{"formula": "Ag2ZnGeTeSe3", "sg": "Cm", "case": "(010) slab", "xc": "ML-r2SCAN+rVV10", "surface energy [J/m²]": 0.49}
{"formula": "ZnTiN2", "sg": "Pna21", "case": "V on Ti's site", "xc": "an ML model of the study of a defect (r2SCAN, against HSE06's band edges)", "remark": "further charges may be stable", "defect's formation energy in mid-gap, under the growth that favours it [eV]": 0.03}
{"formula": "Si10H10Br4CuN2S", "sg": "P-1", "xc": "ML-HSE06", "estimated band gap [eV]": 2.48}
{"formula": "a-Al2O3–SiO2–Ta2O5 (33.8 mol% Al2O3, 59.2 mol% SiO2, 7 mol% Ta2O5)", "xc": "ML-HSE06", "remark": "a learned potential made the glass", "estimated gap with tail states [eV]": 5.27}
{"formula": "β-Al1.5In0.25Ga0.25O3/β-Al1.25In0.5Ga0.25O3 heterojunction on a (010) β-Ga2O3 substrate", "xc": "an ML model of a dielectric-dependent hybrid with spin–orbit coupling", "remark": "this method failed a lab check", "hole barrier from the first layer into the second [eV]": -0.04}
{"formula": "a-Nb38Ge28As15Se19 (at.%)", "xc": "ML-r2SCAN+rVV10", "remark": "a learned potential made the glass", "density [g/cm³]": 6.44}
{"formula": "TlAlSiO4", "sg": "Pnma", "xc": "ML-r2SCAN", "estimated band gap [eV]": 4.15}
{"formula": "YGaSiTe2AuSe2", "sg": "I-4", "xc": "ML-r2SCAN+rVV10", "estimated band gap [eV]": 0.61}
{"formula": "MgAt2", "sg": "P-3m1", "xc": "ML-r2SCAN+rVV10", "energy of formation [eV per atom]": -0.94}
{"formula": "Ca6MnSe8", "sg": "Fm-3m", "case": "temp. 300 K", "xc": "ML-r2SCAN+U", "isotopically pure lattice thermal conductivity [W/(m K)]": 4.4}
{"formula": "K3B3S10", "sg": "P-1", "xc": "ML-r2SCAN+rVV10", "bulk modulus [GPa]": 20.9}
{"formula": "ErVS4", "sg": "I422", "xc": "ML-r2SCAN+rVV10", "remark": "4f levels left out", "estimated band gap [eV]": 0.73}
{"formula": "β-(AlxGa1−x)2O3 (x = 0.25)/β-Al1.25Tl0.25Ga0.5O3 heterojunction on a (001) β-Al0.75Ga1.25O3 substrate", "xc": "an ML model of a dielectric-dependent hybrid with spin–orbit coupling", "remark": "this method failed a lab check", "hole barrier from the first layer into the second [eV]": 0.05}
{"formula": "Fe(110) contact to monolayer BiOCl", "xc": "ML-r2SCAN+rVV10", "unrelaxed work of separation [J/m²]": 0.65}
{"formula": "SnAlSb2", "sg": "I-42d", "xc": "ML-LDA", "bulk modulus [GPa]": 47.4}
{"formula": "NbB2/GaAs(001) interface", "xc": "ML-r2SCAN with HSE06 band edges", "remark": "this method failed a lab check", "electron barrier [eV]": 0.56}
{"formula": "K2ThTeO6", "sg": "Fm-3m", "xc": "ML-r2SCAN", "electronic permittivity by r2SCAN": 3.63}
{"formula": "Sr7Pb(O2)8", "sg": "I4mm", "xc": "ML-PBE0", "estimated band gap [eV]": 4.01}
{"formula": "Rh5Ga4", "sg": "P6_3/mmc", "case": "(10-18) slab", "xc": "ML-r2SCAN", "surface energy [J/m²]": 1.71}
{"formula": "V4Co6SnO21", "sg": "C2/m", "xc": "ML-r2SCAN", "energy of formation [eV per atom]": -1.82}
{"formula": "Na6UO12", "sg": "R-3", "case": "at 300 K", "xc": "ML-r2SCAN", "isotopically pure lattice thermal conductivity [W/(m K)]": 1.65}
{"formula": "LuAgSb2O6", "sg": "P-31c", "xc": "ML-r2SCAN+rVV10", "hole mass [m_e]": 2.08}
{"formula": "LaInO3/La0.5Bi0.5InO3 on LaScO3(001)", "xc": "an ML model of a dielectric-dependent hybrid with spin–orbit coupling", "remark": "this method failed a lab check", "electron barrier from the first layer into the second [eV]": -0.33}
{"formula": "Ir3Ga4Si4", "sg": "Ibam", "case": "(010) slab", "xc": "ML-PBEsol", "surface energy [J/m²]": 1.26}
{"formula": "Pt(110) on top of V6Si5(011)", "xc": "ML-r2SCAN+rVV10", "remark": "this method failed a lab check", "work of separation [J/m²]": 5.34}
{"formula": "K2SrP4O12", "sg": "I-4", "case": "Zn on K's site, in the growth that favours it most", "xc": "ML-r2SCAN with HSE06 band edges", "remark": "further charges may be stable", "formation energy with Fermi level in mid gap [eV]": 1.63}
{"formula": "Ir2SiP", "sg": "Pmc2_1", "xc": "ML-r2SCAN", "energy of formation [eV per atom]": -0.65}
{"formula": "CsHf2(PO4)3", "sg": "R-3c", "xc": "ML-r2SCAN", "electronic permittivity": 2.86}
{"formula": "a-SrO–SiO2–GeO2 (43 mol% SrO, 41 mol% SiO2, 16 mol% GeO2)", "xc": "ML-r2SCAN+rVV10", "remark": "a learned potential made the glass", "density [g/cm³]": 3.73}
{"formula": "La4ScGaAgRu2W", "sg": "P2/m", "xc": "ML-r2SCAN, from the Fermi surface", "mean plasma frequency [eV]": 2.62}
{"formula": "MgAs2", "sg": "I4_122", "case": "S(As), under the most favorable growth conditions for the defect", "xc": "ML-r2SCAN with HSE06 band edges", "remark": "further charges may be stable", "formation energy with Fermi level in mid gap [eV]": 1.79}
{"formula": "Co2WB2", "sg": "P4/mbm", "case": "(100) slab", "xc": "ML-r2SCAN", "surface energy [J/m²]": 3.15}